SrCa7Ni4P8Pt4 [P2_1]; ML-r2SCAN meta-GGA; predicted Eg 0.0 eV
bilayer Sb3Se4; ML-r2SCAN+rVV10 (remark: this method failed a lab check); work of adhesion 0.33 J/m^2
In0.3125Ga0.6875As/In0.125Al0.875As heterojunction on InP(001); ML-HSE06 + spin-orbit coupling (remark: this method failed a lab check); electron barrier from In0.3125Ga0.6875As into In0.125Al0.875As 0.7 eV
a-Al0.8In0.2O0.91N0.39/GaN gate stack; ML-r2SCAN with hybrid band edges (remark: a learned potential made the glass; this method failed a lab check); conduction band offset (CBO, Al0.8In0.2O0.91N0.39 relative to GaN) 0.4 eV
Hf4C2Se [R-3m]; ML-r2SCAN meta-GGA; ΔHf -1.0 eV/atom
Ge2OSe3 [C2]; ML-HSE06 hybrid DFT; predicted Eg 2.5 eV
cubic GeTe(100) grown on tetragonal CaMoO4(001); ML-r2SCAN+rVV10 with HSE06 band edges; hole barrier from GeTe into CaMoO4 4.3 eV
C10H8I2CdF2N2 [P2_1/c]; ML-r2SCAN+rVV10; ΔHf -0.3 eV/atom
La2IrPd [Amm2]; ML-r2SCAN meta-GGA; ΔHf -0.8 eV/atom
Cr2Rh3Ir3 [P-6m2]; ML-r2SCAN meta-GGA; K0 276 GPa
P63/mmc Sc2O2S(0001) on F-43m SiGe(110); ML-r2SCAN+rVV10 with HSE06 band edges; hole barrier from Sc2O2S into SiGe -2.1 eV
Mn2FeGeO6 [Pna21]; ML-r2SCAN+U (remark: without LO-TO splitting); ω_max(Γ) 758 cm-1
CrTaC2 [P4/mmm]; ML-r2SCAN meta-GGA; intrinsic resistivity at 300 K 33 micro-ohm cm
SrSb3W3O15 [P-1], (001)-oriented surface; ML-r2SCAN meta-GGA; ionization energy 5.8 eV
GaAs/Zn0.6875Cd0.3125S heterojunction on Ge(110); ML-HSE06 + spin-orbit coupling (remark: this method failed a lab check); electron barrier from GaAs into Zn0.6875Cd0.3125S -0.2 eV
Ba4SrCaAl2Sb6 [P1]; ML-r2SCAN+rVV10 (remark: without LO-TO splitting); ω_max(Γ) 294 cm-1
AlB4P4N [R3m]; ML-HSE06 with spin-orbit coupling where it matters, over all directions; CBM effective mass 0.4 m_e
W2MoN5 [P31m], (10-10)-oriented surface; ML-r2SCAN meta-GGA; specific surface energy 2.7 J/m^2
LaGa2 contact to AlP(001); ML-r2SCAN meta-GGA; specific interfacial energy 0.3 J/m^2
K3NbS4 [P-43m], Sr on K's site, in the growth that favours it most; ML-r2SCAN with HSE06 band edges (remark: further charges may be stable); defect formation energy at mid-gap 0.3 eV
Ag4Sb [I4/m]; ML-r2SCAN+D4; K0 91 GPa
Na3Ca3TiB3O11 [P2_1/c]; ML-r2SCAN meta-GGA; ion-clamped dielectric constant 3.1
Sr2SbNbO6 [P21/c]; ML-r2SCAN meta-GGA; ΔHf -2.7 eV/atom
Li2AlGaSi4As8 [P-1]; ML-DD-RSH-CAM with spin-orbit coupling; predicted Eg 1.6 eV
CuAu(101) coating on LaInO3(100) (orthorhombic perovskite type); ML-r2SCAN+rVV10 (remark: this method failed a lab check); interfacial work of separation 1.2 J/m^2
non-crystalline 57Al2O3-43La2O3 (mol%); ML-r2SCAN+rVV10 (remark: a learned potential made the glass); formation energy -3.5 eV/atom
AuRh [P2_1/c], (20-1)-oriented surface; ML-r2SCAN meta-GGA; work function φ 5.2 eV
CdZn3O4 [Pmc2_1]; ML-r2SCANh; ΔHf -1.5 eV/atom
ZnSnSiO5 [C2/c], neutral O vacancy (V_{O}), under oxygen-rich conditions; ML-r2SCAN meta-GGA; formation energy E_f 4.4 eV
amorphous Hf78Al13Si9 oxynitride with 50% N; ML-r2SCAN meta-GGA (remark: a learned potential made the glass); εs 21
VRh3 contact to AlP(001); ML-r2SCAN meta-GGA; specific interfacial energy 0.3 J/m^2
Nb2BiOs [I4/m]; ML-r2SCAN meta-GGA; predicted Eg 0.0 eV